Predictions of a model fitted to DFT for known or invented materials:

BiSeBr (space group P21) by ML-r2SCAN+rVV10 => hole effective mass m$_{h}$* 1.30 mₑ
barium lanthanum aluminum sulfide BaLa$_{3}$AlS$_{7}$ (space group P6$_{3}$) by an ML model of a calculation of effective masses (r2SCAN on HSE06's structure, without spin-orbit coupling) => ⟨m$_{h}$*⟩ 1.36 mₑ
GeHg$_{2}$F$_{8}$ (space group I-42m) by ML-r²SCAN => hole effective mass m$_{h}$* 3.7 mₑ
Ni$_{3}$BIO$_{8}$ (space group R-3m) by ML-r2SCAN+U => hole effective mass m$_{h}$* 6.2 mₑ
C5H5Tc (space group Pnma) by ML-r2SCAN+rVV10 => hole effective mass m$_{h}$* 7.0 mₑ
TlSn$_{4}$SbO$_{8}$ (space group Cmmm) by ML-r²SCAN => hole effective mass m$_{h}$* 1.44 mₑ
CH10YN3 (space group C2/m) by ML-r2SCAN+rVV10 => hole effective mass m$_{h}$* 2.75 mₑ
BaMnOTe (space group P2$_{1}$/m) by ML-r²SCAN => hole effective mass m$_{h}$* 2.59 mₑ
cesium molybdenum selenide Cs$_{2}$MoSe$_{4}$ (space group Pnma) by ML-r2SCAN+rVV10 => hole effective mass m$_{h}$* 1.45 mₑ
scandium rhodium oxide Sc$_{3}$RhO$_{6}$ (space group Ia-3) by ML-r2SCAN+rVV10 => hole effective mass m$_{h}$* 4.1 mₑ
K5TcO4F2 (space group Amm2) by ML-r²SCAN => hole effective mass m$_{h}$* 17.0 mₑ
silver titanium selenide Ag$_{2}$TiSe$_{3}$ (space group P-1) by ML-r²SCAN => hole effective mass m$_{h}$* 0.71 mₑ